Estimates, from a fitted model

For each compound: ML-estimated volume per atom [Å³/atom]; ML-estimated room-temperature thermal conductivity [W/(m K)]
InAsO4 12.81, 10.6
AlK3S3 27.9, 1.17
KO8Se2Sm 14.67, 1.96
TiNa4O4 13.98, 2.43
CaLaSr2O6 15.60, 1.92
Rb3PtGe4 31.3, 0.92
Li3Sr2NO6 11.35, 1.75
PAgHg4 22.8, 11.9
Ho2GeB2O8 10.47, 4.00
W6B5 10.66, 37.9
Fe2Mg2H12N2O15 9.43, 2.00
H5ZnC2SBrN6 12.35, 1.25
Pd8Nb 14.79, 34.2
Ba3Ge2P2 30.7, 1.73
Ir22Co3 13.85, 85
Pr5B2Br9 29.9, 0.94
Rb3AsSe3 35.6, 0.67
Cs9O2 74.4, 1.81
FeGeP3O11 12.17, 3.93
Cr2ZrTm2Ba5O13 14.95, 1.73
TaS1.4Se0.6 20.2, 9.8
MgCr3 14.00, 9.3
Na2FePO4F 11.81, 2.05
CuKCsSi4O10 15.26, 2.54
CoRb3Cl4SO3 23.8, 1.07
CuNaSc2F9 (space group P21/c) 12.74, 2.19
CrSrKF6 15.05, 1.69
TiRb2Ge4O11 14.35, 1.70
CsVTa0.12P1.88S7 25.2, 1.13
H10PtC2N2F2 8.56, 1.90
Cu3GaGdBaO7 12.92, 2.30
Co13Ga9 12.30, 14.9